Surrogate-model predictions

## α-Al2O3, single Te atom replacing O and the Cr interstitial on neighbouring sites
ML-estimated HSE06 results
binding energy of the +3 complex: 0.43 eV

## HfZrO4 (space group Pc), Cd replacing a Hf atom beside an Al_Hf substitution, an ordered alloy
surrogate HSE06 results
binding energy, neutral complex from neutral partners: 1.15 eV

## hexagonal La2O3, first-neighbour pair formed by P at a site normally held by La and the Sc_La substitutional defect
estimated HSE06 results
remark: shallow levels aren't counted
thermodynamic charge transition level (+2/0) from the valence band: 3.82 eV

## 4H-SiC (space group P63mc), Be in place of one C atom paired with a Cu atom at an interstitial site
estimated HSE06 results
binding energy (positive if they attract) (Be_C(-1) + Cu_i(+1) → Be_C–Cu_i(0)): 1.66 eV

## wurtzite AlN (space group P63mc), Ge_Al substitution next to a Be atom at an interstitial site
estimated HSE06 results
reaction energy gain for Ge_Al(+1) + Be_i(0) → Ge_Al–Be_i(+1): 0.73 eV

## ferroelectric orthorhombic HfO2, C substituting for O paired with a S atom occupying an O site
estimated HSE06 results
remark: shallow levels aren't counted
thermodynamic charge transition level (+2/+1) from the valence band: 3.03 eV

## 3C-GaP, N at a P site paired with Nb substituting for Ga
ML-HSE06 results
remark: shallow levels aren't counted
0/-1 level, VBM-referenced: 2.05 eV

## BeO, 0 state of interstitial Ti, wurtzite
ML-predicted r2SCAN results
migration barrier: 1.21 eV

## rutile GeO2, As atom occupying a Ge site paired with a Mn interstitial
estimated HSE06 results
pair binding energy (As_Ge(+1) + Mn_i(0) + e⁻ → As_Ge–Mn_i(0)): 1.08 eV

## zircon, ZrSiO4, nitrogen substituting for oxygen next to zinc on the zirconium site
estimated HSE06 results
remark: shallow levels aren't counted
+1/0 thermodynamic level (from VBM): 2.05 eV

## cubic diamond (C), complex of Ti replacing a C atom and an extra, interstitial H atom
ML-estimated HSE06 results
remark: shallow levels aren't counted
thermodynamic 0/-1 level above the valence band: 3.57 eV

## α-quartz SiO2, F_O substitutional defect and one P atom in place of a host O atom on neighbouring sites
estimated HSE06 results
remark: shallow levels aren't counted
transition level above valence band (+2/+1): 1.61 eV

## cuprite Cu2O, Fe_Cu-Sc_Cu complex
surrogate HSE06 results
remark: shallow levels aren't counted
+1/0 level relative to the VBM: 1.64 eV

## zinc-blende ZnSe, complex of a Cl_Se substitution and fluorine in place of one selenium atom
estimated HSE06 results
energy lowering upon pairing, Cl_Se(+1) + F_Se(-1) → Cl_Se–F_Se(0): 0.71 eV

## CoSi2 (space group Fm-3m), substitutional Mg on the Si sublattice diffusing with a Si vacancy, fluorite-type
ML-predicted r2SCAN results
long-range migration barrier: 1.97 eV

## hexagonal GaN, first-neighbour pair formed by interstitial C and the Ga monovacancy
ML-estimated HSE06 results
remark: shallow levels aren't counted
position of the +1/0 level above the VBM: 1.43 eV

## molybdenite (MoS2) (space group P63/mmc), W on the Mo sublattice with one B atom in place of a host Mo atom as its nearest neighbour
ML-estimated HSE06 results
remark: shallow levels aren't counted
transition level above valence band (0/-1): 0.24 eV

## SnO2 (space group P42/mnm), migration of interstitial Hf, rutile, charge +2
ML-HSE06 results
energy barrier for diffusion (excluding formation): 1.89 eV

## BN (space group P63/mmc), Ru(i) in the 0 charge state, hexagonal
ML-predicted r2SCAN results
migration enthalpy: 0.36 eV

## β-Si3N4, Zr substituting for Si and substitutional Ti on the Si site on neighbouring sites
estimated HSE06 results
complex binding energy for total charge -2: -0.01 eV

## zinc-blende GaAs (space group F-43m), B_Ga-Fe_Ga pair
estimated HSE06 results
remark: shallow levels aren't counted
transition level for 0/-1 relative to the VBM: 0.49 eV

## monoclinic ZrO2, extra, interstitial cobalt atom beside a vacancy on the oxygen site
estimated HSE06 results
binding energy when E_F lies at the conduction band's bottom: 1.12 eV

## germanium, complex of carbon replacing a germanium atom and tellurium on the germanium site
ML-estimated HSE06 results
complex binding energy for total charge 0: 0.42 eV

## zinc-blende InP (space group F-43m), nearest-neighbour configuration of Mo at a site normally held by In and a single Ga atom replacing In
ML-HSE06 results
remark: shallow levels aren't counted
+1/0 transition level relative to the CBM (downward): 0.22 eV

## rhombohedral LaAlO3, La interstitial beside Y replacing a La atom
ML-HSE06 results
remark: shallow levels aren't counted
transition level for +2/+1 relative to the VBM: 4.68 eV

## diamond cubic Si, Co_i-H_i pair
ML-HSE06 results
defect-pair binding energy for Co_i(+1) + H_i(-1) → Co_i–H_i(0): 1.27 eV

## beta-Ga2O3, Cl-on-O substitution directly beside an interstitial Na atom
ML-estimated HSE06 results
neutral binding energy: -0.34 eV

## crystalline InGaZnO4, with Ga and Zn ordered in rows, complex of a vacant O site and interstitial Zn
ML-estimated HSE06 results
remark: shallow levels aren't counted
+4/+2 charge-state transition energy above the VBM: 1.38 eV

## wurtzite ZnO (space group P63mc), complex of a C_i interstitial and interstitial hydrogen
ML-predicted HSE06 results
binding energy (positive if they attract) (between neutral defects): 0.91 eV